Machine-learning estimates, not calculations

We ran surrogate r2SCAN+rVV10 on Cm InGa3N4(010) [wurtzite (11-20)] on Fm-3m MgSe(100) and found that its separation work is 1.9 J m⁻². When Sr<sub>2</sub>NBr(0001) [R-3m] covered by CaMg<sub>2</sub>Sb<sub>2</sub>(0001) [P-3m1] is calculated with surrogate r2SCAN+rVV10, the separation work is 0.4 J m⁻². We ran surrogate r2SCAN+rVV10 on HfN(100) [Fm-3m] covered by Nb<sub>3</sub>Sn(110) [Pm-3n] and found that its separation work is 3.3 J m⁻². When Fm-3m NdSb(100) on Pm-3m YbHg(100) is calculated with surrogate r2SCAN+rVV10, the separation work is 1.4 J m⁻². When YZn(100) [Pm-3m] covered by Ni<sub>3</sub>Si(100) [Pm-3m] is calculated with surrogate r2SCAN+rVV10, the separation work is 4.4 J m⁻². When CuSe<sub>2</sub>(010) [Pnnm] covered by Sr<sub>2</sub>Nb<sub>5</sub>O<sub>9</sub>(001) [P4/mmm] is calculated with surrogate r2SCAN+rVV10, the separation work is 1.3 J m⁻². When MgCu<sub>2</sub>(100) [Fd-3m] covered by ZrS(001) [P4/nmm] is calculated with surrogate r2SCAN+rVV10, the separation work is 1.3 J m⁻². We ran surrogate r2SCAN+rVV10 on Bi<sub>2</sub>O<sub>2</sub>Se(103) [I4/mmm] covered by BaNbO<sub>3</sub>(110) [Pm-3m] (remark: this method failed a lab check: work of separation) and found that its separation work is 1.7 J m⁻².